Predictions of a model fitted to DFT for possibly hypothetical materials

Calculations on Cd3SiO4H2 in Pnma with ML-HSE yield a predicted band gap of 2.89 eV.
With ML-HSE, we obtain for La7V16InO32 in P2 a predicted band gap of 1.35 eV.
With ML-HSE, we obtain for CoIrSb6 in C2/m a predicted band gap of 0.30 eV.
Calculations on gallium(III) telluride in P63mc with ML-HSE yield a predicted band gap of 0.88 eV.
With ML-HSE, we obtain for TiVFeIr in F-43m a predicted band gap of 0.00 eV.
With ML-HSE, we obtain for Y4Al6O15 in C2/c a predicted band gap of 6.03 eV.
Calculations on Mg2MnZn2S5 in I-4m2 with ML-HSE yield a predicted band gap of 3.66 eV.
Calculations on Sr2Zn3Sc2B2O11 in C2/m with ML-HSE yield a predicted band gap of 4.76 eV.
With ML-GW (G₀W₀@r²SCAN), we obtain for Ba3Sr6SiHgAs8 in Cm a predicted band gap of 1.37 eV.
With an ML model of an optimally tuned hybrid with spin-orbit coupling, we obtain for Y2Se5O13 in P-1 a predicted band gap of 5.99 eV.
Calculations on La3P3Se8S4 in Cmce with ML-GW (G₀W₀@r²SCAN) yield a predicted band gap of 2.84 eV.
Calculations on BaNiC2 in Amm2 with ML-HSE06 with spin-orbit coupling yield a predicted band gap of 0.80 eV.